Within ML-r2SCAN, Ca2MgTm3 [C2/c] is found to have an E$_f$ of 0.0 eV atom⁻¹. Within ML-HSE06 with spin-orbit coupling where it matters, over all directions, Zr$_2$Sc$_2$O$_7$ [Fd$\bar{3}$m] is found to have an electron band mass of 0.8 m_e. Ca$_2$N deposited on 3C-SiC(110) was studied in ML-r2SCAN, where its interfacial energy σ equals 1.4 J m-2. An arsenic dopant on a selenium site (As$_\text{Se}$) in Pd$_3$Rb$_2$Se$_4$ [Fddd] was studied in ML-r2SCAN+rVV10 with HSE06 band edges (remark: further charges may be stable), where its (+1/0) level relative to the valence band maximum equals 0.1 eV.